Surrogate-model predictions

V2GaC(0001)/K(100) interface by estimated r2SCAN+rVV10 → ideal work of separation 0.89 J m⁻²
ZrS2(0001)/PbTi3O7(001) interface by estimated r2SCAN+rVV10 → ideal work of separation 0.43 J m⁻²